Predictions of a model fitted to DFT (not calculations):

formula	theory	remark	Ec(K₀.₅Na₀.₅TaO₃) - Ec(SrGeO₃) [eV]
SrGeO₃/K₀.₅Na₀.₅TaO₃ heterostructure on a (001) LaAl₀.₇₅Sc₀.₂₅O₃ substrate	an ML model of a dielectric-dependent hybrid with spin–orbit coupling	this method failed a lab check	1.30